compound; symmetry; theory; refractive index at 589 nm (across c)
Sr3Tb2(SO3)6; R-3c; ML-r2SCAN shifted to the HSE06 gap; 1.76
Ba2Ti3O8; R-3m; ML-r2SCAN shifted to the HSE06 gap; 2.18
Ba3 In2 Mo1 O9; P-3m1; ML-r2SCAN shifted to the HSE06 gap; 2.25
F6 K1 Nb1 Rb1; P-31c; ML-r2SCAN shifted to the HSE06 gap; 1.42
CsCuI2; R-3m; ML-r2SCAN+rVV10 shifted to the HSE06 gap; 1.77
Cs1 Rb1 S1 Se1; P3m1; ML-r2SCAN+rVV10 shifted to the HSE06 gap; 1.79
Al6In2Sb3As5; I41/a; ML-r2SCAN+rVV10 shifted to the HSE06 gap; 3.90
K2ThTiF16; P321; ML-r2SCAN shifted to the HSE06 gap; 1.54
Rb1 Se2 Tm1; R-3m; ML-r2SCAN+rVV10 shifted to the HSE06 gap; 2.42
B2 Ni1 Se4; R-3c; ML-r2SCAN+rVV10 shifted to the HSE06 gap; 4.02
Cr1 Na2 O8 P2; P-3; ML-r2SCAN+U shifted to the HSE06 gap; 2.05
B6 Ba2 O12 Sr1; R-3; ML-r2SCAN+U shifted to the HSE06 gap; 1.68
Rb2NaAl3F12; R-3m; ML-r2SCAN shifted to the HSE06 gap; 1.37
I4 Tl2 Zn1; I-42m; ML-r2SCAN+rVV10 shifted to the HSE06 gap; 2.41
Bi3 In1 Se6; R3m; ML-r2SCAN+rVV10 shifted to the HSE06 gap; 5.30
MgZnS2; R3m; ML-r2SCAN shifted to the HSE06 gap; 2.20
Br6 Hg1 Sc1 Tl1; P-31c; ML-r2SCAN+rVV10 shifted to the HSE06 gap; 2.21
Br6 Ca1 La1 Rb1; P-31c; ML-r2SCAN+rVV10 shifted to the HSE06 gap; 1.71
Ga2 H6 O18 Ra3 V6; R-3; ML-r2SCAN shifted to the HSE06 gap; 2.00
Hf1 O12 P3 Ta1; R3c; ML-r2SCAN shifted to the HSE06 gap; 1.70
Hf2 O12 P3 Zn1; I-42m; ML-r2SCAN+U shifted to the HSE06 gap; 1.73
Am3 Mg2 O14 Ta3; R-3m; ML-r2SCAN shifted to the HSE06 gap; 2.20
NaBrF2; R-3m; ML-r2SCAN shifted to the HSE06 gap; 1.42
Gd1 Na5 O16 W4; I4_1/a; ML-r2SCAN shifted to the HSE06 gap; 1.86